These notes report only estimates from a machine-learned model of what the named methods would give, not calculations or measurements. Some random noise has been added.

The ML-predicted r2SCAN value of the work of separation (relaxed, with the impurity staying on whichever surface gives the lower energy) for the Pt3Sn(111)/V-ended aluminium diboride-type VB2(0001) interface after the addition of 6.0 atoms/nm² of Al (remark: not checked against measurements) is 3.96 J/m2.
In this work, the relaxed work of adhesion for the CuAu(101)-on-Zr-ended ZrB2(0001) (aluminium diboride structure) interface carrying 9.0 atoms/nm² of B (remark: this method has passed no lab check, and failed one on pairs that react) at the ML-predicted r2SCAN+rVV10 level is about 3.68 J/m².
Within the ML-predicted r2SCAN approximation, the film-substrate work of separation (including relaxation, with the impurity remaining on the surface where it is more stable) for a film of Ag(111) on Sr2TiO4(001) (K2NiF4 structure) with S at 13.3 atoms per nm² at the interface (remark: not checked against measurements) takes the value 0.6 J/m2.
Next is Rh(111) on O-ended PdCoO2(0001) (delafossite structure) with 1.3e15 S atoms per square centimetre where the two meet (remark: this method has passed no lab check, and failed one on pairs that react), where ML-predicted r2SCAN+rVV10 puts the relaxed separation work at 0.5 J/m².
We consider AgMg(110) deposited over a sheet density of 6.7e14 S atoms per cm² on Mg-ended MgB2(0001) (aluminium diboride structure) (remark: this method has passed no lab check, and failed one on pairs that react), for which the ML-predicted r2SCAN+rVV10 interfacial work of separation is about 1.46 J/m².
The relaxed separation work (lower of the values for leaving the impurity on the film or on the substrate) for an overlayer of Au(001) on zircon-type HfSiO4(100) with 1/4 ML of O at the buried interface (remark: this method failed a lab check: a work of adhesion's change between two substrates), according to ML-predicted r2SCAN+rVV10, is about 1.30 J/m².
The ML-predicted r2SCAN+rVV10 number for the work of separation of a layer of Sb(0001) on a substrate of Re-ended ReB2(0001) (rhenium diboride structure) with 6.9 atoms of F per square nanometre sandwiched between them (remark: this method has passed no lab check, and failed one on pairs that react) is 0.9 J/m2.
ML-predicted r2SCAN | Tl(0001) on rutile-type MgF2(101) with 6.9 atoms/nm² of Cr where the two meet (remark: not checked against measurements) | relaxed separation energy per unit area | 0.4 J/m²
If you need the work of separation (relaxed separated slabs minus the joined interface, per unit area, with the impurity on its preferred side) for the Zn(0001)/rhombohedral trifluoride-type AlF3(01-12) stack with Mn at an areal density of 10.4 nm^-2 between the layers (remark: this method failed a lab check: a work of adhesion's change between two substrates), ML-predicted r2SCAN+rVV10 gives 0.3 J/m².
ML-predicted r2SCAN+rVV10 relaxed separation work (lower of the values for leaving the impurity on the film or on the substrate) for Cu3Au(111) bonded to Al-ended 211 MAX-type Ti2AlN(0001) with Al at 0.44 monolayer coverage in between (remark: this method has passed no lab check, and failed one on pairs that react): 2.3 J/m².
Estimated relaxed film-substrate work of separation for Co(0001) deposited over 1.1e15 Ti atoms per square centimetre on MgGa2O4(001) (spinel structure) (remark: not checked against measurements) (ML-predicted r2SCAN): 2.52 J/m2.
Density functional theory with ML-predicted r2SCAN+rVV10 puts the interfacial work of separation (both surfaces relaxed, impurity retained by the one that binds it more strongly) for the In(101)/Sr-ended SrVO3(001) (cubic perovskite structure) junction incorporating B impurities at 9.6e14 cm⁻² (remark: this method has passed no lab check, and failed one on pairs that react) at 1.0 J/m².
The ML-predicted r2SCAN data give the film-substrate work of separation (including relaxation, with the impurity remaining on the surface where it is more stable) for a layer of Pt(001) on a substrate of O-ended delafossite-type PdCoO2(0001) with Cl at 2/3 monolayer coverage sandwiched between them (remark: not checked against measurements) as 0.0 J/m2.
Modelling the Cu(111)/LaScO3(100) (orthorhombic perovskite structure) boundary decorated with 8.0e14 atoms/cm² of O (remark: not checked against measurements) with ML-predicted r2SCAN, one finds that the relaxed separation energy per unit area is 1.1 J/m².
